* ZrNbAl in Pmm2: ML-r2SCAN meta-GGA plasma frequency 3.5 eV
* Ca2Ru4SnSb3 in P-4m2: ML-r2SCAN meta-GGA plasma frequency 3.1 eV
* Ba3Zr13C2N17 in P2_1/m: ML-r2SCAN meta-GGA plasma frequency 1.6 eV
* Mg6Co5Cu in I4: ML-r2SCAN meta-GGA plasma frequency 3.7 eV
* Ac4CuGe8 in Pmm2: ML-r2SCAN meta-GGA plasma frequency 3.3 eV
* Ru6Ge5Mg in Cmmm: ML-r2SCAN meta-GGA plasma frequency 5.7 eV
* Ba2PdSn3Ge4 in P-4m2: ML-r2SCAN meta-GGA plasma frequency 4.3 eV
* Gd7Co3 in P6_3mc: ML-r2SCAN meta-GGA plasma frequency 1.6 eV